ML estimates for real and hypothetical materials (not calculations).

When C14H10N2O4PtSe4 (space group P-1, #2) is calculated with ML-r²SCAN+rVV10, the energy of formation including the spin-orbit interaction is -0.20 eV/atom.
When Ca6La5In13Cu4 (space group P4/mmm, #123) is calculated with ML-r2SCAN meta-GGA, the energy of formation including the spin-orbit interaction is -0.55 eV/atom.
We ran ML-r2SCAN meta-GGA on Ba3Pd3Sn (space group Cmcm, #63) and found that its energy of formation including the spin-orbit interaction is -0.62 eV/atom.
When TlAg2OsCl8 (space group P-1, #2) is calculated with ML-r²SCAN+rVV10, the energy of formation including the spin-orbit interaction is -0.73 eV/atom.
We ran ML-r2SCAN meta-GGA on SrY13Sn2PdRu3 (space group I-4m2, #119) and found that its energy of formation including the spin-orbit interaction is -0.43 eV/atom.
We ran ML-r2SCAN meta-GGA on LaPd5SbP2 (space group P4/mmm) and found that its energy of formation including the spin-orbit interaction is -0.79 eV/atom.
We ran ML-r²SCAN+rVV10 on ordered BTe4.5S5.5As6 (space group P-1, #2) and found that its energy of formation including the spin-orbit interaction is -0.06 eV/atom.
When V3W3Sn2 (space group R32, #155) is calculated with ML-r2SCAN meta-GGA, the energy of formation including the spin-orbit interaction is 0.03 eV/atom.